Formula, Space group, System, Functional, Work function [eV]
LaAu2Ba2, P4/nmm, (112) surface, ML-r2SCAN, 2.48
CrNi₅Ir₆(021), C2/m, -, ML-r2SCAN, 4.82
RuBBa(151), Fdd2, -, ML-r2SCAN, 2.41
TaCrPt₆(001), P4/mmm, -, ML-r2SCAN, 4.60